At the ML-HSE06 on a learned potential's paths level, Sr migration by the interstitial mechanism in SrTi11O20 (P-1) (charge: 3, path: the easiest) shows a migration barrier of 2.31 eV. At the ML-r2SCAN+rVV10 level, a (312̄) slab of monoclinic O₈Pt₃Ra₂ (C2/m, No. 12) shows an ionization energy of 4.11 eV. At the ML-DFT-r2SCAN level, Zn3MoN4 (I-42m) (remark: without LO-TO splitting) shows a highest zone-center phonon frequency of 836 cm-1. According to ML-DFT-r2SCAN, Zr4NS5 (C2/m) has a predicted band gap of 0.00 eV. At the ML-DFT (LDA) level, hexagonal Co₄HfSi₂Zr (P6̄m2, No. 187) shows a bulk modulus of 213 GPa. According to an ML model of a dielectric-dependent hybrid+SOC, BaTiO3/SrHf0.5Sn0.5O3 on NdScO3(001) (remark: this method failed a lab check) has an electron barrier from the first layer into the second of 2.72 eV. At the ML-r2SCAN with HSE06 band edges level, Nb_Mg in orthorhombic MgO₄Se (Pnma, No. 62) (remark: further charges may be stable) shows a transition level above valence band (0/-1) of 4.37 eV. According to ML-r2SCAN with HSE06 band edges, V_As in rhombohedral As₄CdIn₄Se (R3m, No. 160) (remark: further charges may be stable) has a transition level above valence band (+1/0) of 0.41 eV. According to ML-r2SCAN with HSE06 band edges, Ga₂AsP (110) covered by ErH₂ (remark: this method failed a lab check; 4f levels left out) has an electron barrier of 0.87 eV. At the ML-r2SCAN+rVV10 level, rhombohedral Hg₂Mn₄Se₁₂Si₃ (R3̄c, No. 167) (T = 300 K) shows an isotopically pure lattice thermal conductivity of 0.70 W/(m K). At the ML-r2SCAN+rVV10 level, orthorhombic PtSi (100) on orthorhombic NiSi (001), fit 4 (remark: this method failed a lab check) shows a work of separation of 3.14 J/m². At the ML-HSE06+SOC level, In0.25Ga0.75N/Cd0.25Zn0.75O on GaN(0001) (remark: this method failed a lab check) shows a hole barrier from the first layer into the second of 0.05 eV. At the ML-r2SCAN+rVV10 level, neutral V_In in triclinic Ga₄Ge₃In₆S₆Se₃ (P1̄, No. 2) (In-rich regime) shows a formation energy of 2.19 eV. At the ML-DFT-r2SCAN level, a (110) slab of monoclinic FeNi₈ (C2/m, No. 12) shows a surface energy of 2.61 J/m2. According to ML-DFT-r2SCAN, YMgZn (P-62m) has a plasma frequency of 3.50 eV. At the ML-r2SCAN+rVV10 level, the Pt–S antisite pair in rhombohedral Pt₃S₄ (R3̄m, No. 166) (charge: 0) shows an energy to exchange two nearby atoms of 2.60 eV.